1. F2Na2O6SSe (space group P4_2/mmc): ML-r2SCAN and r2SCAN+rVV10 low-frequency dielectric constant 4.3
2. Ca3Ga2P4 (space group Pnnm): ML-r2SCAN and r2SCAN+rVV10 low-frequency dielectric constant 16
3. Bi3InO6 (space group Ia-3): ML-r2SCAN0 low-frequency dielectric constant 25
4. InP2S7Y2 (space group C2/m): ML-r2SCAN and r2SCAN+rVV10 low-frequency dielectric constant 13
5. Co2O6Sr (space group Fdd2): ML-r2SCAN, with HSE06's ε∞ low-frequency dielectric constant 12
6. Cl2Mo5O14 (space group Cm): ML-r2SCANh low-frequency dielectric constant 15
7. Th2(BO4)(PO4) (space group P21/c): ML-DFT (r2SCAN) low-frequency dielectric constant 15
8. Ge2HfO6 (space group C2): ML-DFT (r2SCAN) low-frequency dielectric constant 6.4
9. As2Mg2NiO8 (space group C2/c): ML-r2SCAN+U, with HSE06's ε∞ low-frequency dielectric constant 8
10. La2O13Zr5 (space group Pca2_1): ML-DFT (r2SCAN) low-frequency dielectric constant 30
11. K3O8SiV (space group Cm): ML-DFT (r2SCAN) low-frequency dielectric constant 7
12. Cd2Mg2STe3 (space group Pbca): ML-DFT (r2SCAN) low-frequency dielectric constant 9
13. O43Sc14Si7Ti3Zn2 (space group Pm): ML-r2SCANh low-frequency dielectric constant 14
14. AlBiCo2Nb2 (space group I-42d): ML-HSEsol low-frequency dielectric constant 34
15. Ca2O5Pu (space group C2/c): ML-r2SCANh low-frequency dielectric constant 13
16. CaF6Mn2 (space group Pbcn): ML-PBEsol+U low-frequency dielectric constant 8